Neural-network predictions for materials that may not exist

MgBr2·9H2O (C2/c, no. 15) by ML-r²SCAN+rVV10 -> hole mass 11.6 m_e
GaMg16Te12Se5 (P61, no. 169), temperature: 300 K by ML-r2SCAN meta-GGA -> isotopically pure lattice thermal conductivity 2.77 W/(m K)